Rough figures, taken from calculations and perturbed at random

Q: What does approximate HSE give for Y$_\text{Zr}$-Ga$_\text{Hf}$ in HfO$_{4}$Zr (space group Pc, #7) (an ordered alloy) (remark: the host may rearrange around Ga_Hf–Y_Zr(+1))?
A: The (1+/0) donor level above the valence band is 0.28 eV.

Q: What does approximate HSE give for N$_\text{i}$-N$_\text{i}$ in wurtzite GaN?
A: The (1+/0) donor level above the valence band is 2.11 eV.

Q: What does approximate HSE give for a C$_\text{i}$ center in 4H-CSi?
A: The (1-/2-) double acceptor level above the valence band is 2.92 eV.